Estimates for ideal, clean interfaces

We ran estimated r2SCAN+rVV10 on a Ti₅Se₄(100) [I4/m]/Mo(100) [Im3̄m] junction and found that its work of separation is 2.7 J/m2.

We ran estimated r2SCAN+rVV10 on a ZrC(100) [Fm3̄m]/VB(111) [Cmcm] junction and found that its work of separation is 3.63 J/m2.

When an ErMg(111) [Pm3̄m]/RuB₂(100) [Pmmn] junction is calculated with estimated r2SCAN+rVV10, the work of separation is 3.58 J/m2.

When R32 Ni3Se2(01-12) on Pna21 LiB3O5(100) is calculated with estimated r2SCAN+rVV10 (remark: this method failed a lab check: work of separation), the work of separation is 0.45 J/m2.

When a SnO₂(100) [P4₂/mnm]/SrCaSi(001) [Pnma] junction is calculated with estimated r2SCAN+rVV10, the work of separation is 2.37 J/m2.

We ran estimated r2SCAN+rVV10 on Pm-3m FeCo(110) on I41/amd YSi2(001) and found that its work of separation is 3.46 J/m2.

We ran estimated r2SCAN+rVV10 on a HfGe₂(001) [Cmcm]/YH₂(110) [Fm3̄m] junction and found that its work of separation is 1.79 J/m2.

When an AuSn₄(010) [Ccce]/ScNi₂(100) [Fd3̄m] junction is calculated with estimated r2SCAN+rVV10, the work of separation is 2.7 J/m2.

We ran estimated r2SCAN+rVV10 on P6/mmm SrPd5(0001) on Fm-3m Rh(110) and found that its work of separation is 3.94 J/m2.

We ran estimated r2SCAN+rVV10 on a Na(110)/LiTaO₃(112̄0) (lithium niobate structure) stack (remark: this method failed a lab check: a work of adhesion's change between two substrates) and found that its work of separation is 0.99 J/m2.

We ran estimated r2SCAN+rVV10 on a SrHg(110) [Pm3̄m]/VB₂(101̄1) [P6/mmm] junction and found that its work of separation is 2.05 J/m2.

When a ThNi₂(101̄1) [P6/mmm]/HfW₂(110) [Fd3̄m] junction is calculated with estimated r2SCAN+rVV10, the work of separation is 4.23 J/m2.

We ran estimated r2SCAN+rVV10 on a FeAs₂(010) [Pnnm]/MnO₂(101) [P4₂/mnm] junction and found that its work of separation is 1.46 J/m2.

When a ThO₂(111) [Fm3̄m]/Sr₄P₂O(001) [I4/mmm] junction is calculated with estimated r2SCAN+rVV10, the work of separation is 0.7 J/m2.

We ran estimated r2SCAN+rVV10 on an Al(100) [Fm3̄m]/Ta₂Ni(211) [I4/mcm] junction and found that its work of separation is 4.32 J/m2.

When a NbPd₃(112) [I4/mmm]/Bi₂O₃(010) [P2₁/c] junction is calculated with estimated r2SCAN+rVV10 (remark: this method failed a lab check: work of separation), the work of separation is 1.51 J/m2.

We ran estimated r2SCAN+rVV10 on a Zr₃GeO₈(001) [I4̄2m]/CaWO₄(001) [I4₁/a] junction and found that its work of separation is 2.33 J/m2.

When a Ti₂N(110) [P4₂/mnm]/W₂B(101) [I4/mcm] junction is calculated with estimated r2SCAN+rVV10, the work of separation is 4.78 J/m2.

We ran estimated r2SCAN+rVV10 on a CuS(0001) [P6₃/mmc]/PbTiO₃(100) [P4mm] junction (remark: this method failed a lab check: work of separation) and found that its work of separation is 0.85 J/m2.

When a V₃Sb(110) [Pm3̄n]/ScAl₃(100) [Pm3̄m] junction is calculated with estimated r2SCAN+rVV10, the work of separation is 4.18 J/m2.

When a MoSi₂(101) [I4/mmm]/InGaN₂(010) [Pmc2₁] [wurtzite (10-10)] junction is calculated with estimated r2SCAN+rVV10 (remark: this method failed a lab check: work of separation), the work of separation is 2.55 J/m2.

We ran estimated r2SCAN+rVV10 on an IrO₂(101) [P4₂/mnm]/InPO₄(010) [Cmcm] junction (remark: this method failed a lab check: work of separation) and found that its work of separation is 0.93 J/m2.

We ran estimated r2SCAN+rVV10 on a SrSn(001) [Cmcm]/Mg(101̄0) [P6₃/mmc] junction and found that its work of separation is 1.09 J/m2.

When a Mg(0001) [P6₃/mmc]/CuI(111)B [F4̄3m] junction is calculated with estimated r2SCAN+rVV10 (remark: this method failed a lab check: work of separation), the work of separation is 0.4 J/m2.